Estimates for ideal, clean interfaces

| compound | theory | remark | work of separation [J/m^2] |
|---|---|---|---|
| Cmc21 Si2N2O(110) on Pnma SrCaSn(100) | ML-r²SCAN+rVV10 | - | 2.4 |
| Fm-3m Pt(110) on Pm-3m ZrRu(100) | ML-r²SCAN+rVV10 | - | 5.9 |
| Im-3m Ir3Ge7(110) on Pa-3 PtAs2(110) | ML-r²SCAN+rVV10 | this method failed a lab check: work of separation | 2.2 |
| Fm-3m KI(100) on P63/mmc BaNiO3(11-20) | ML-r²SCAN+rVV10 | - | 0.6 |
| Pm-3m CoAl(110) on F-43m HoAuSn(110) | ML-r²SCAN+rVV10 | this method failed a lab check: work of separation | 2.7 |
| Pnma Nb2C(100) on P3121 Se(10-10) | ML-r²SCAN+rVV10 | this method failed a lab check: work of separation | 3.8 |
| Fm-3m Pb(100) on P-43m Cu3TaSe4(100) | ML-r²SCAN+rVV10 | this method failed a lab check: work of separation | 0.7 |
| P-421m BaS3(100) on Fm-3m KBr(100) | ML-r²SCAN+rVV10 | - | 0.2 |
| P63/mmc Cd(10-10) on P6/mmm MgB2(10-11) | ML-r²SCAN+rVV10 | - | 1.4 |
| Fm-3m NaH(100) on Pm-3m SrTiO3(100) | ML-r²SCAN+rVV10 | - | 1 |
| Fm-3m KI(100) on Pca21 HfO2(100) | ML-r²SCAN+rVV10 | - | 0.5 |
| Fm-3m LaS(100) on R32 Ni3S2(10-11) | ML-r²SCAN+rVV10 | - | 2.1 |
| Fm-3m LaP(100) on I-43m Li3NbO4(100) | ML-r²SCAN+rVV10 | - | 0.6 |
| Pm-3n V3Sb(110) on I41md NbP(103) | ML-r²SCAN+rVV10 | - | 4.6 |
| Pm-3m YbHg(111) on Pm-3m TbMg(100) | ML-r²SCAN+rVV10 | - | 2.1 |
| Immm V3B4(001) on Pmmn Ag3Sn(100) | ML-r²SCAN+rVV10 | - | 2.8 |
| P63/mcm Zr5Al3C(0001) on P-6m2 InSe(0001) | ML-r²SCAN+rVV10 | this method failed a lab check: work of separation | 1.7 |
| R-3m MoB2(10-14) on P63/mmc Zr(10-11) | ML-r²SCAN+rVV10 | - | 4.4 |
| P-3m1 Sb2Te(0001) on F-43m AlSb(111)B | ML-r²SCAN+rVV10 | this method failed a lab check: work of separation | 0.5 |
| Ca-ended orthorhombic perovskite-structured CaSnO3(010) with a Ca(001) overlayer | ML-r²SCAN+rVV10 | this method failed a lab check: a work of adhesion's change between two substrates | 1.1 |
| P63/mcm Hf5Si3(10-10) on P6/mmm TiB2(0001) | ML-r²SCAN+rVV10 | - | 5.5 |
| P63/mmc Ru(10-11) on I4/mcm CoSn2(101) | ML-r²SCAN+rVV10 | - | 3.8 |
| CrB-structured TaB(101) with a Sb(0001) overlayer | ML-r²SCAN+rVV10 | this method has passed no lab check, and failed one on pairs that react | 1.6 |
| P63/mmc SrIn2P2(0001) on I-42d CuInSe2(101) | ML-r²SCAN+rVV10 | - | 1.3 |
| I4/mmm MoSi2(001) on Pnma GdScO3(001) | ML-r²SCAN+rVV10 | this method failed a lab check: work of separation | 2.2 |
| Cmmm Ta5B6(010) on Pnma LaYO3(110) | ML-r²SCAN+rVV10 | this method failed a lab check: work of separation | 1.5 |
| I4/m Nb5Se4(110) on R-3m RbSmO2(10-11) | ML-r²SCAN+rVV10 | this method failed a lab check: work of separation | 0.8 |
| P6/mmm SrPd5(10-10) on Fm-3m GdSb(100) | ML-r²SCAN+rVV10 | - | 3 |
| Pm-3n Cr3Si(111) on Fm-3m NiSi2(111) | ML-r²SCAN+rVV10 | - | 4.4 |
| Fm-3m Ir2P(110) on P21/m MoTe2(001) | ML-r²SCAN+rVV10 | - | 1.2 |
| P6/mmm AlB2(10-12) on Fm-3m SrTe(100) | ML-r²SCAN+rVV10 | this method failed a lab check: work of separation | 0.7 |
| Im-3m V(100) on P63/mmc YCuO2(10-10) | ML-r²SCAN+rVV10 | this method failed a lab check: work of separation | 2 |